Output of a DFT surrogate for possibly hypothetical materials

BaGeV in P2<sub>1</sub>3 by ML-r2SCAN → solar energy absorption of an opaque layer 54.9 %
LaMg<sub>10</sub>Sr in Pmmm by ML-r2SCAN → ε<sub>2</sub> at 2 eV excluding the intraband (Drude) term 17.8
CdHg<sub>3</sub>S<sub>4</sub> in Pmn2<sub>1</sub>, In on the Cd site (In<sub>Cd</sub>), defect formation energy minimized over growth conditions by ML-r²SCAN+rVV10 with HSE06 band edges (remark: further charges may be stable) → defect formation energy at the valence band maximum (q = +1) -0.97 eV
Ba3Ca3Al4As12Pt2 in Cmmm by ML-r2SCAN → absorptive part ε<sub>2</sub> of the complex permittivity for 633 nm light 9.1
As<sub>4</sub>BaNi<sub>2</sub>Sr in Amm2 by ML-r2SCAN → daylight transmittance of a 10 nm film 40.6 %
Mn<sub>3</sub>NbRu<sub>4</sub>Ta<sub>9</sub>Zr<sub>3</sub> in Cmm2 by ML-r2SCAN → max. plasma freq. 3.75 eV
InO<sub>5</sub>SbSr<sub>2</sub> in Cmc2<sub>1</sub> by ML-r²SCAN+rVV10 → SOC-corrected formation energy -2.28 eV atom⁻¹
K2Sc2TiS6 in C2/m by ML-r²SCAN+rVV10 and r²SCAN → frequency of the highest polar LO mode 382 1/cm